Estimates, from a fitted model

Columns: ML-estimated average atomic volume [Å³ per atom]; ML-estimated Debye temperature [kelvin]; ML-estimated bulk modulus [GPa]; ML-estimated hardness H [GPa]; ML-estimated melting temperature [K]
Sr3Sc2Ge3O12: 13.2 520 126 9.1 2018
Ga2N3C2F5: 13.0 328 27.9 3.04 628
Rh₂Sn₃: 19.1 270 123 5.6 1387
Al2PdBr8: 32 123 8.9 0.95 462
N₀.₉₅C₀.₀₅H₁.₉: 8.1 325 11.9 0.71 310
La₄AlInS₉: 24 280 61 3.45 1639
Ho₂Sb₄S₉: 24 235 40.1 1.40 1094
Fe₃Sb: 14.1 296 105 3.85 1289